Estimates from a network trained on simulations for possibly hypothetical materials.

Within ML-DFT-r2SCAN, monoclinic CaPd3P in Pm is found to have a predicted E_gap of 0.00 eV.
Ga3Ir on a-SiO2 was studied in ML-DFT-r2SCAN (remark: a learned potential made the glass), where its work of separation W_sep without relaxation equals 0.18 J m-2.
Within ML-DFT-r2SCAN, triclinic Ti16Sn3WO40 in P1 is found to have a bulk modulus B0 of 202 GPa.
Within ML-DFT-r2SCAN, rhombohedral Cs2ZrTe3O12 in R-3m is found to have an electron effective mass m* of 0.48 m_0.
Within ML-DFT-r2SCAN, a (211)-oriented orthorhombic Zn(NH2)Cl surface in Pna21 is found to have an ionisation energy of 6.52 eV.
Within ML-r2SCAN+rVV10, monoclinic LuVBi2 in C2/m is found to have a predicted E_gap of 0.00 eV.
a (211)-oriented cubic LiTeAs surface in F-43m was studied in ML-DFT-r2SCAN, where its E_surf equals 0.21 J m-2.
monoclinic BiAuSc2O6 in C2/m was studied in ML-DFT-HSE06, where its predicted E_gap equals 2.38 eV.
triclinic C10H8N2Se in P-1 was studied in ML-DFT-r2SCAN (remark: without LO-TO splitting), where its maximum zone-center phonon frequency (no LO-TO splitting) equals 3187 cm^-1.
monoclinic Cs2SnTeSeS in C2/m was studied in ML-DFT-HSE06, where its predicted E_gap equals 2.53 eV.
Within ML-DFT-r2SCAN, orthorhombic AlIn2Co4Ni2 in Pnma is found to have a bulk modulus B0 of 146 GPa.
cubic Ba8Sr2Be6Zn3Si41 in Pm-3n was studied in ML-DFT-HSE06, where its predicted E_gap equals 0.41 eV.